Just to confirm, the room-temperature ML-estimated lattice thermal conductivity of ZnSb2O is 1.69 W/(m K). Just to confirm, the room-temperature ML-estimated lattice thermal conductivity of Be4NaP3 is 20.9 W/(m K).